{"formula": "orthorhombic Sr₃P₄(010)/TiSi2-type RuAl₂(111) junction", "xc": "ML-r2SCAN+rVV10 with HSE06 band edges", "valence offset (film less substrate) [eV]": -1.19}
{"formula": "NaBiO₂", "sg": "P2₁/m", "xc": "ML-optB86b-vdW", "predicted band gap [eV]": 1.62}
{"formula": "InP₀.₆₈₇₅Sb₀.₃₁₂₅–Zn₀.₀₆₂₅Cd₀.₂₅Mg₀.₆₈₇₅Se heterointerface on a (001) In₀.₉₃₇₅Ga₀.₀₆₂₅P substrate", "xc": "ML-HSE06 with spin–orbit coupling", "remark": "this method failed a lab check", "electron barrier from the first layer into the second [eV]": 0.45}
{"formula": "Y₂O", "sg": "Pn3̄m", "case": "(111)-oriented surface", "xc": "ML-r2SCAN+rVV10", "work function [eV]": 3.30}